Estimated by a model fitted to DFT

We ran ML-r2SCAN+rVV10 on I-43d Cu15Si4(100) on P63/mmc Ru(0001) and found that its work of separation W_sep is 3.85 J/m².
We ran ML-r2SCAN+rVV10 on CoGa (110) (Pm-3m) grown on AlGaN2 (100) (Pmc21) [wurtzite (11-20)] (remark: this method failed a lab check: work of separation) and found that its work of separation W_sep is 1.5 J/m².